| compound | theory | remark | unrelaxed interfacial separation energy per unit area [J/m²] |
|---|---|---|---|
| crystalline Au3Pt on top of amorphous HfO2 | ML-r2SCAN | a learned potential made the glass | 0.74 |